Machine-learning estimates, not calculations

ML-predicted hybrid DFT (HSE06) gives the Be–In complex (Be_{Hf}–In_{Hf}) in polar orthorhombic HfO2 (Pca2_1) an Eb for Fermi energy at mid-gap (positive = bound) of -0.07 eV.
ML-hybrid DFT (HSE06) gives the Mg–Sc complex (Mg_{Si}–Sc_{Si}) in alpha-quartz SiO2 (P3_221) (remark: shallow levels aren't counted) a (2-/3-) level relative to the valence band maximum of 4.8 eV.
ML-hybrid DFT (HSE06) predicts that the vacancy–Ni complex (V_{N}–Ni_{i}) in 2H-AlN (remark: shallow levels aren't counted) has a (3+/2+) level relative to the valence band maximum of 0.53 eV.
ML-predicted hybrid DFT (HSE06) predicts that the Be–K complex (Be_{Ga}–K_{Ga}) in zinc-blende GaAs (remark: shallow levels aren't counted) has a (-/2-) level relative to the valence band maximum of 0.71 eV.
ML-DFT (r2SCAN) gives diffusion of interstitial S in β-Si3N4 (P6_3/m) (q = +2) a migration barrier of 0.62 eV.
estimated hybrid DFT (HSE06) gives Li on Ga's site next to Zr on Ga's site in wurtzite GaN (P63mc) an Eb for Fermi energy at the valence band edge (positive = bound) of 0.23 eV.
estimated hybrid DFT (HSE06) gives Cl on C's site next to interstitial O in 3C-SiC (F-43m) (remark: shallow levels aren't counted) a (2+/+) level's depth below the conduction band minimum of 0.75 eV.
ML-estimated hybrid DFT (HSE06) predicts that La on Zn's site next to W on In's site in InGaZnO4 (P2/m) (an ordered alloy) has an Eb for La_{Zn}^+ + W_{In}^2+ ⇌ (La_{Zn}-W_{In})^3+ (positive = bound) of -0.43 eV.